Machine-learning estimates, not calculations

- tetragonal TiAl(001)/orthorhombic DyCl₃(021) stack: surrogate r2SCAN+rVV10 (remark: this method failed a lab check: work of separation) work of separation per unit area 1.4 J m⁻²
- Al3Sc(111) on LaInO3(010) (orthorhombic perovskite structure): surrogate r2SCAN+rVV10 (remark: this method failed a lab check: a work of adhesion's change between two substrates) interface separation energy 2.8 J m⁻²